Estimates, from a fitted model

MnNd2O4? ML-estimated formation enthalpy is -3.26 eV/atom.
B4Zr (#127)? ML-estimated modulus of compression is 230 gigapascals.
FeBiSbSe4? ML-estimated volume per atom is 24.9 Å^3.
Cr2Li3NaO8? ML-estimated C11 is 80 GPa.
Sm0.94Gd0.06Ga1.05Ge0.96 (#109)? ML-estimated H_V is 3.33 GPa.
AlSb7Zn9? ML-estimated elastic constant C44 is 19 GPa.